Rough figures, taken from calculations and perturbed at random

## monoclinic hafnium dioxide (space group P2_1/c), vacancy-vacancy pair (VHf–VO)
approximate HSE06 results
remark: v_Hf–v_O(-4) may not be converged; v_Hf–v_O(-5) may not be converged; at or just beyond a band edge in HSE06
E_c − ε(4-/5-): -0.27 eV